Estimates, from a fitted model

For each compound: ML-estimated bulk modulus B [GPa]; ML-estimated modulus of elasticity [GPa]; ML-estimated volume per atom [Å³/atom]; ML-estimated Debye temperature Θ_D [kelvin]
indium trichloride | 13.4 20.0 26.5 170
SrPO₄ | 79 91 13.16 440
KAs₂WO₈ | 35.1 63 14.86 310
Ca₄GaN₃ | 76 109 17.86 450
Nd₃GeN | 85 116 23.1 270
Dy₂CaAl₂O₇ (I4/mmm) | 184 271 10.88 610
ordered Ge₀.₀₆₂₅Sn₀.₉₃₇₅ | 49.8 55 29.2 200
Ba3MoNbO2.125S6.375 | 38.3 52 23.8 230
ZrClO | 40.7 70 18.05 290
Sn₂₄P₄ | 50 57 26.8 200
CeS₂Bi₂ | 52 63 27.7 180
AlFe₂N | 174 254 10.25 530
CsClO₂ | 16.9 19.9 22.3 160
strontium orthogermanate | 88 109 15.02 400
Ti₃GaN | 168 250 13.65 510
GdDyV₂O₈ | 126 127 13.64 400
VHS₂ | 51 83 14.61 370
Al₃Si₂ (Pnma) | 79 104 18.58 480
Mo3Sb5.29Te1.71 | 111 157 22.4 290
Cd2Se7Cl2 (Fd-3m) | 28.2 31.7 26.3 180
W₃GeC₂ | 328 463 11.95 510
Ba₃Y₁.₉₄Cr₀.₀₆B₆O₁₅ | 75 89 12.99 390
Au0.1Pd0.9Te2 | 63 72 24.2 210
YMn0.4Sc0.6O3 | 168 199 12.12 520
Au₃Sn | 116 60 18.26 140
Lu₃AlC₂ | 112 183 17.60 360
Mn(OK)₂ (P3̄m1) | 43.8 49.9 18.02 310
CsBaF₃ | 36.6 42.0 23.5 220
Sc2Co0.2V0.8 | 72 72 20.6 310
Rb₂ZrMnSi₄O₁₂ | 93 113 14.69 480
LiErSi2C | 92 135 15.27 420
SrMg(CO3)2 (R-3c) | 81 100 11.37 490